Neural-network predictions (not calculations)

We ran ML-DFT-r2SCAN on rhombohedral Ta<sub>6</sub>RuO<sub>12</sub> (R-3) and found that its formation energy from the elements is -2.64 eV atom⁻¹.
When the SmSI(0001) (R-3m)/bismuth stannate (110) (Fd-3m) interface is calculated with ML-r2SCAN+rVV10 with HSE06 band edges (remark: 4f levels left out), the band offset VBM(SmSI) − VBM(Bi<sub>2</sub>Sn<sub>2</sub>O<sub>7</sub>) is 0.19 eV.
When tetragonal Sr<sub>3</sub>MgZn<sub>2</sub>Sn<sub>3</sub> (P4/mmm) is calculated with ML-DFT-r2SCAN, the K<sub>0</sub> is 40.5 GPa.
We ran ML-DFT-r2SCAN on tetragonal Ba<sub>2</sub>Mn<sub>3</sub>ZnGe<sub>4</sub> (P-4m2) and found that its estimated electronic band gap is 0.00 eV.
We ran ML-DFT-r2SCAN on a dilute Sn solute in Mo (Im-3m) and found that its heat of solution with respect to the pure elemental solute is 0.58 eV.
We ran ML-DFT-r2SCAN on monoclinic PtO(AsO<sub>4</sub>) (C2/c) and found that its plasma frequency is 1.69 eV.
When N migration by the interstitial mechanism in Sr2Ca7N6 (Cm) (charge: 2, path: the easiest) is calculated with ML-HSE06 on a learned potential's paths, the barrier height for migration is 1.09 eV.
We ran ML-r2SCAN+rVV10 on the interface between silver(001) and barium tungstate (001) (remark: this method failed a lab check) and found that its work of separation (WoS) is 0.49 J/m^2.
When a crystalline Fe<sub>3</sub>W gate electrode on a-Al<sub>2</sub>O<sub>3</sub>, interfacial oxygen 2 nm⁻² is calculated with ML-DFT-r2SCAN (remark: a learned potential made the glass), the work of separation W<sub>sep</sub> without relaxation is 2.11 J/m^2.
We ran ML-r2SCAN+rVV10 on a film of YNiSb(110) (F-43m) on sodium lutetium sulfide (10-14) (R-3m) (remark: this method failed a lab check) and found that its work of interfacial separation is 0.85 J/m^2.
When a (110)-oriented surface of orthorhombic RbCdCl<sub>3</sub> (rubidium cadmium chloride) (Pnma) is calculated with ML-r2SCAN+rVV10, the E<sub>surf</sub> is 0.36 J/m^2.
When orthorhombic TiAlC<sub>4</sub> (114) (Pmmm) is calculated with ML-DFT-r2SCAN, the ΔE_H* (r2SCAN) is -0.37 eV.
We ran ML-DFT-r2SCAN on monoclinic Ca<sub>3</sub>C<sub>2</sub>ThN<sub>6</sub> (C2/m) and found that its hole mass is 1.59 m_e.
When interstitial La diffusion in hexagonal BaLaBeO<sub>3</sub>F (P-6m2) (ion charge: 1, path: the easiest) is calculated with ML-HSE06 on a learned potential's paths, the barrier height for migration is 1.16 eV.
When tin in cobalt at 700 K is calculated with ML-DFT-r2SCAN, the intergranular segregation free energy is -0.64 eV.
We ran ML-DFT-r2SCAN on cubic LiBaRhCl<sub>6</sub> (Pm-3) and found that its hole mass is 6.9 m_e.
We ran ML-DFT-HSE06 on melt-quenched amorphous Al<sub>0.71</sub>Si<sub>0.2</sub>Ta<sub>0.09</sub>O<sub>1.69</sub> (remark: a learned potential made the glass) and found that its estimated band gap including tail states is 5.28 eV.
We ran ML-DFT-r2SCAN on rhombohedral HgZnTeO (01-18) (R3m) and found that its E<sub>surf</sub> is 0.22 J/m^2.
We ran ML-DFT-r2SCAN on monoclinic BaPt<sub>2</sub>Ga<sub>2</sub> (100) (P2<sub>1</sub>/m) and found that its E<sub>surf</sub> is 0.83 J/m^2.
When orthorhombic Cs<sub>3</sub>SbS<sub>4</sub> (cesium tetrathioantimonate) (Cmme) is calculated with ML-r2SCAN+rVV10 (remark: without LO-TO splitting), the highest Γ-point phonon frequency is 388 cm⁻¹.
When amorphous Hf85Zr8Mo7 oxynitride with 50% N is calculated with ML-DFT-r2SCAN (remark: a learned potential made the glass), the low-frequency dielectric constant is 25.7.
When monoclinic AlPO<sub>4</sub>·2H<sub>2</sub>O (P2<sub>1</sub>/c) is calculated with ML-DFT-r2SCAN, the hole mass is 7.3 m_e.
When a film of lead iodide (0001) (P6<sub>3</sub>mc) [4H polytype] on silver(110) (Fm-3m), coincidence cell 4 is calculated with ML-r2SCAN+rVV10 (remark: this method failed a lab check), the work of interfacial separation is 0.55 J/m^2.
When melt-quenched amorphous B<sub>0.68</sub>Al<sub>0.32</sub>O<sub>x</sub> is calculated with ML-r2SCAN+rVV10 (remark: a learned potential made the glass), the Young's modulus is 53 GPa.